Estimates from a network trained on simulations for known or invented materials (not calculations):

We ran ML-DFT (r2SCAN) on Ag2Mn3Ca2Ge4 in No. 164 and found that its shear modulus is 37.8 GPa. We ran ML-DFT (r2SCAN) on YbFr2F6 in No. 189 and found that its shear modulus is 16.0 GPa. When OsPrBa2O6 in No. 12 is calculated with ML-DFT-PBEsol, the shear modulus is 44.4 GPa. We ran ML-DFT (r2SCAN) on VTiO3 in No. 62 and found that its shear modulus is 96 GPa. We ran ML-r²SCAN+rVV10 on Sr4GeTe2 in No. 9 and found that its shear modulus is 20.1 GPa. When YCr3Rh4 in Im-3m is calculated with ML-DFT (r2SCAN), the shear modulus is 65 GPa. When MgCa3Ba6 in No. 11 is calculated with ML-DFT (r2SCAN), the shear modulus is 6.4 GPa. We ran ML-DFT (r2SCAN) on NaLiGe2BiSbS6 in No. 2 and found that its shear modulus is 15.2 GPa.